ML-r2SCAN+rVV10 gives SrCa6YInTe10 in Cmc21 a bulk modulus of 37 GPa.